Machine-learning estimates, not calculations

cubic GaP(110) covered by cubic TiRe(100); estimated r²SCAN+rVV10 (remark: this method failed a lab check: work of separation); ideal work of separation 3.43 J/m2
tetragonal SmSF(001) covered by rhombohedral RbLuS2(10-11); estimated r²SCAN+rVV10; ideal work of separation 0.35 J/m2
cubic ThRh3(111) covered by trigonal PtTe2(0001); estimated r²SCAN+rVV10; ideal work of separation 2.06 J/m2
cubic Cu(100) covered by tetragonal Ta2B(211); estimated r²SCAN+rVV10; ideal work of separation 3.77 J/m2
tetragonal Sr4P2O(101) covered by cubic MgAu(111); estimated r²SCAN+rVV10 (remark: this method failed a lab check: work of separation); ideal work of separation 1.37 J/m2
hexagonal LiO(0001) covered by tetragonal Co2B(101); estimated r²SCAN+rVV10 (remark: this method failed a lab check: work of separation); ideal work of separation 0.87 J/m2
Cmcm SrSn(111) on R-3m BaTiF6(11-20); estimated r²SCAN+rVV10 (remark: this method failed a lab check: work of separation); ideal work of separation 0.56 J/m2
cubic ScB12(111) covered by cubic MgAg(111); estimated r²SCAN+rVV10; ideal work of separation 2.84 J/m2
monoclinic SnNb2O6(100) covered by tetragonal Cu2CdSnTe4(101); estimated r²SCAN+rVV10; ideal work of separation 0.45 J/m2
hexagonal TaSi2(0001) covered by monoclinic Ni3Sn4(001); estimated r²SCAN+rVV10; ideal work of separation 2.78 J/m2
cubic BN(111)B covered by cubic TmTl(111); estimated r²SCAN+rVV10 (remark: this method failed a lab check: work of separation); ideal work of separation 3.05 J/m2
cubic Li2Te(110) covered by hexagonal NiSb(10-10); estimated r²SCAN+rVV10 (remark: this method failed a lab check: work of separation); ideal work of separation 0.41 J/m2
cubic NdCd(100) covered by cubic TbMg(100); estimated r²SCAN+rVV10; ideal work of separation 2.53 J/m2
orthorhombic Ag2O3(110) covered by orthorhombic Ni2Si(101); estimated r²SCAN+rVV10 (remark: this method failed a lab check: work of separation); ideal work of separation 5.08 J/m2
rhombohedral RbSmS2(10-14) covered by cubic LaPd3(110); estimated r²SCAN+rVV10 (remark: this method failed a lab check: work of separation); ideal work of separation 1.46 J/m2
Fm-3m SrTe(100) on P3121 GeO2(10-11); estimated r²SCAN+rVV10; ideal work of separation 1.09 J/m2
tetragonal Sn(110) covered by hexagonal LiPd(0001); estimated r²SCAN+rVV10; ideal work of separation 2.2 J/m2
orthorhombic Bi2Al4O9(010) covered by tetragonal MoO2(101); estimated r²SCAN+rVV10 (remark: this method failed a lab check: work of separation); ideal work of separation 0.77 J/m2
tetragonal Bi2O2Te(112) covered by cubic RhSi(111); estimated r²SCAN+rVV10 (remark: this method failed a lab check: work of separation); ideal work of separation 1.68 J/m2
trigonal SrMg2N2(10-11) covered by cubic Pb(111); estimated r²SCAN+rVV10 (remark: this method failed a lab check: work of separation); ideal work of separation 0.71 J/m2
cubic Li2Te(111) covered by cubic HfN(100); estimated r²SCAN+rVV10 (remark: this method failed a lab check: work of separation); ideal work of separation 0.68 J/m2
cubic NbN(100) covered by cubic Nb(100); estimated r²SCAN+rVV10; ideal work of separation 2.81 J/m2
film of Cu(111) on Pt-ended PtCoO2(0001); estimated r²SCAN+rVV10 (remark: this method has passed no lab check, and failed one on pairs that react); ideal work of separation 4.86 J/m2
orthorhombic BaCu2Se2(001) covered by hexagonal CrSi2(10-10); estimated r²SCAN+rVV10; ideal work of separation 2.68 J/m2